Properties predicted by machine learning for known or invented materials (not simulated directly)

Formula  Symmetry  System  Theory  Remark  Result
orthorhombic ZnRhIn₄  Pmma  -  ML-DFT-r2SCAN  -  width of the energy range where the principal components of Re ε differ in sign 0.000 eV
hexagonal MoS₂ (0001) covered by Rh (111)  -  -  ML-r²SCAN+rVV10  -  interface dipole Δ 0.23 eV
monoclinic Hf₃FeSe₈  C2/m  -  ML-r²SCAN+rVV10  -  magnetisation μ_0M 0.010 T
monoclinic Y₂Pt₂Ag₃  C2/m  -  ML-DFT-r2SCAN  -  lowest plasmon frequency 10.8 eV
tetragonal La₂SbTe  P4/mmm  -  ML-r²SCAN+rVV10  -  ε_2^inter(1.5 eV) 2.34
Mg2Al  P-62m  -  ML-DFT-r2SCAN  -  ε″(633 nm) 28.1
tetragonal Hf₄VAu  P4/mmm  -  ML-DFT-r2SCAN  -  Debye temperature (Θ_D) 235 K
La4IrS3  I4/mmm  -  ML-r²SCAN+rVV10  -  N(E_F) including spin-orbit coupling 0.71 per eV per atom
KNaZnNiF6  P-1  -  ML-r²SCAN+U  -  highest zone-center longitudinal optical phonon frequency 541 cm^-1
Mn2Ni2SbP  F-43m  -  ML-DFT-r2SCAN  -  magnitude of the spin polarization at the Fermi level 84.4 %
cubic actinium oxide  Ia3̄  -  ML-DFT-r2SCAN  -  electronic part of the polarisability (α_el) 12.0 Å³ per formula unit
tetragonal ordered CdSn₀.₅Ge₀.₅P₂  I4̄  Hg_Ge defect, in the growth that favours it most  ML-r²SCAN with HSE06 band edges  further charges may be stable  charge-state 0 formation energy (E_F at the VB maximum) 1.93 eV